trigonal WAl6Ge [P312, #149] by ML-r²SCAN → shear modulus 84 GPa
orthorhombic CuZrO2F2 [Cmmm, #65] by ML-r²SCAN → shear modulus 59 GPa
BaSrMn2O6 [R-3] by ML-r²SCAN → shear modulus 56 GPa
LaY3Al8Co4 [Pca21] by ML-r²SCAN → shear modulus 54 GPa
cubic Ac8Ge7PdO28 [Fd-3m, #227] by ML-r2SCAN+rVV10 → shear modulus 100 GPa
AlNb4N3 [P63/mmc] by ML-r2SCAN+rVV10 → shear modulus 148 GPa
cubic CsCaSbO3 [P213, #198] by ML-r²SCAN → shear modulus 12.6 GPa
rhombohedral CaTiN2 [R-3m, #166] by ML-r²SCAN → shear modulus 144 GPa
tetragonal Na4SnTe4 [P-421c, #114] by ML-r2SCAN+rVV10 → shear modulus 7.0 GPa
triclinic Mg8Hg3TaTe12 [P1, #1] by ML-r2SCAN+rVV10 → shear modulus 10.7 GPa
rhombohedral La6PdIrPt2 [R3, #146] by ML-r²SCAN → shear modulus 14.1 GPa
tetragonal PrYIn11Co [I4mm, #107] by ML-r²SCAN → shear modulus 23.0 GPa